tetragonal Ra₆La₂Sc₂MnInO₁₈ (P4/mmm)
functional: ML-r2SCAN+U
interband part of Im ε(ω) at a photon energy of 1.5 eV: 0.77

tetragonal Hf₂AuZn₂ (P4/mbm)
functional: ML-r2SCAN meta-GGA
interband part of Im ε(ω) at a photon energy of 1.5 eV: 21.9

rhombohedral Mg₁₆GaAl₁₂ (R3m)
functional: ML-r2SCAN meta-GGA
interband part of Im ε(ω) at a photon energy of 1.5 eV: 49.6

hexagonal BaPt₃Zn₂ (P6/mmm)
functional: ML-r2SCAN meta-GGA
interband part of Im ε(ω) at a photon energy of 1.5 eV: 21.2